Machine-learning estimates, not calculations

According to estimated HSE06, Be substituting for Hf next to La substituting for Hf in monoclinic hafnium oxide (P21/c, no. 14) (remark: shallow levels aren't counted) has an ε(0/+) − E_v of 0.49 eV.